C10H8MnO6 (#15) by ML-r²SCAN+rVV10 => me* 6.4 m₀
ThZr3S8 (#164) by ML-r2SCAN meta-GGA => me* 0.85 m₀